## KTiCd5 [P-1]
ML-r²SCAN results
bulk modulus: 35.6 GPa

## Cr2GaC [R-3m], (0001) surface
ML-r²SCAN results
surface energy: 2.06 J/m2

## MnIrTe4 [P2/m], (100) surface
ML-r²SCAN results
surface energy: 0.23 J/m2

## amorphous S0.46Te0.28Ge0.17Sb0.09
ML-r²SCAN+rVV10 results
remark: a learned potential made the glass
density: 4.02 g/cm³

## Al2SiO4(CO3) [P-4m2]
ML-HSE results
electronic permittivity: 2.57

## amorphous In0.34Sn0.27Ga0.24Al0.15O1.64
ML-r²SCAN+rVV10 results
remark: a learned potential made the glass
formation energy: -2.02 eV/atom

## amorphous Zr0.34Nb0.27Al0.25Y0.14O1.94
ML-r²SCAN with HSE06's shift results
remark: a learned potential made the glass; this method failed a lab check
estimated Tauc gap: 4.49 eV

## Zn3RuO [Pm-3m], (100) surface
ML-r²SCAN results
surface energy: 1.03 J/m2